Machine-learning estimates for materials that may not exist (not first-principles results)

Crystal  Method  Remark  Hole barrier from the first layer into the second [eV]
BaTiO3/SrHfO3 heterojunction, (001) orientation, at the in-plane lattice constant of BaHf0.75Sn0.25O3  an ML model of a dielectric-dependent hybrid with spin–orbit coupling  this method failed a lab check  0.9
β-In0.25Ga1.75O3/β-Al1.25Ga0.75O3 heterojunction, (−201) orientation, at the in-plane lattice constant of β-Al0.75Ga1.25O3  an ML model of a dielectric-dependent hybrid with spin–orbit coupling  this method failed a lab check  0.5